Approximate values from a learned model for materials that may not exist

When Hf2Sn6Ge5F40 (P1) is calculated with ML-r2SCAN+rVV10 and HSE06, the static relative permittivity is 13.1.
We ran ML-HSE06+D3 on InBAl4Po6 (Cm) and found that its formation energy per atom is -0.12 eV atom⁻¹.
We ran ML-r2SCAN on SrPd2Si2 (P21/m) and found that its formation energy per atom is -0.74 eV atom⁻¹.
We ran ML-r2SCAN+rVV10, without spin-orbit coupling, averaged at 300 K, over all directions on CaGa2Si2As2 (R-3m) and found that its direction-averaged hole mass is 0.197 m0.
We ran ML-r2SCAN with hybrid band edges on the a-Al0.5Si0.5O0.39N0.91/Si3Ge interface (remark: a learned potential made the glass; this method failed a lab check) and found that its conduction band offset (Al0.5Si0.5O0.39N0.91 relative to Si3Ge) is 1.76 eV.
When the ZnTe/AlxGa1−xSb (x = 0.625) heterojunction, pseudomorphic on InAs(110) is calculated with ML-HSE06 with spin–orbit coupling (remark: this method failed a lab check), the conduction band lineup (Al0.625Ga0.375Sb measured from ZnTe) is -0.19 eV.
We ran ML-r2SCAN on SnP3 on top of 4H-SiC (0001) and found that its specific interface energy γ_i is 1.44 J m⁻².
When V3Zr/a-HfO2 is calculated with ML-r2SCAN (remark: a learned potential made the glass), the work of adhesion W_ad for rigid separation is 3.67 J m⁻².
When the (101) surface of RbKO (P4/nmm) is calculated with ML-r2SCAN, the surface energy is 0.24 J m⁻².
When La2Sn5 on top of InAlP2 (001) is calculated with ML-r2SCAN with HSE06 band edges (remark: this method failed a lab check), the Schottky barrier Φ_n is 0.96 eV.
We ran ML-r2SCAN on Ca2Al3Bi2Pd2 (I-42d) and found that its Drude plasma frequency is 3.12 eV.
We ran ML-r2SCAN+rVV10 with HSE06 band edges on CuAu (101) (P4/mmm) deposited on PbClF (001) (P4/nmm) (remark: this method failed a lab check) and found that its Schottky barrier Φ_n is 0.93 eV.
When amorphous Te17Nb7.4Bi3.9Ta3.9O67.9 is calculated with ML-r2SCAN with HSE06's shift (remark: a learned potential made the glass; this method failed a lab check), the predicted E_g (Tauc) is 3.68 eV.
When amorphous Si28.5La5.8O65.7 is calculated with ML-r2SCAN (remark: a learned potential made the glass), the ΔE_form is -3.05 eV atom⁻¹.
We ran an ML model of a learned potential on amorphous Al51Si33La16 oxide and found that its mass density (ρ) is 3.31 g/cm^3.
When a film of Ba3MgNb2O9 (0001) (P-3m1) on ZnF2 (101) (P42/mnm) is calculated with ML-r2SCAN+rVV10 with HSE06 band edges, the valence band lineup (Ba3MgNb2O9 measured from ZnF2) is 3.23 eV.
We ran ML-r2SCAN on the (11-24) surface of LaNbB4 (P6/mmm) and found that its work function φ is 2.93 eV.
When a neutral Se vacancy in Sc9Ge4Bi2Se3 (Pmmm) (Se-rich) is calculated with ML-r2SCAN+rVV10, the E_form is 4.73 eV.
We ran ML-r2SCAN on Sr2MoO4 (Pbca) and found that its shear modulus G is 56 GPa.
We ran ML-r2SCAN+rVV10 with HSE06 band edges on Fm-3m Pd(100) on F-43m InP(110) (remark: this method failed a lab check) and found that its Schottky barrier Φ_n is 0.41 eV.
When Sr4Ag3Ga (Pmm2) is calculated with ML-r2SCAN, the bulk modulus B_0 is 29.7 GPa.
When the InAs/GaAs1−xPx (x = 0.25) heterojunction, pseudomorphic on In0.25Al0.75As(001) is calculated with ML-HSE06 with spin–orbit coupling (remark: this method failed a lab check), the valence band lineup (InAs measured from GaAs0.75P0.25) is 0.21 eV.
When MgTiGeO4 (Pnma) is calculated with ML-r2SCAN+U (remark: without LO-TO splitting), the highest Γ-point phonon frequency is 787 1/cm.
When the (010) surface of Sr3Ca3Zn4Ge8 (Amm2) is calculated with ML-r2SCAN, the work function φ is 3.48 eV.